Estimates from a network trained on simulations for real and hypothetical materials (not calculations).

formula; method; remark; interfacial work of separation [J/m^2]
I41/a CaMoO4(112) on P-4m2 AlInAs2(100) [zincblende (110)]; ML-r2SCAN+rVV10; this method failed a lab check; 0.8
MgAl2C2(10-11) [P-3m1] on top of PbZrO3(001) [Pbam]; ML-r2SCAN+rVV10; this method failed a lab check; 2.3
LaP(100) [Fm-3m] on top of Nb3Si2(100) [P4/mbm]; ML-r2SCAN+rVV10; this method failed a lab check; 2.1
Fm-3m SrS(100) on Pnnm FeP2(010); ML-r2SCAN+rVV10; this method failed a lab check; 0.4
CoAl(110) [Pm-3m] on top of ZrTe2(0001) [P-3m1]; ML-r2SCAN+rVV10; this method failed a lab check; 1.0
ScAl3(110) [Pm-3m] on top of BiNbO4(010) [Pnna]; ML-r2SCAN+rVV10; this method failed a lab check; 2.1
BaMg2Sb2(0001) [P-3m1] on top of RbHoO2(0001) [R-3m]; ML-r2SCAN+rVV10; this method failed a lab check; 0.2
Ccce AuSn4(010) on I-42d SiO2(001), fit 2; ML-r2SCAN+rVV10; this method failed a lab check; 1.2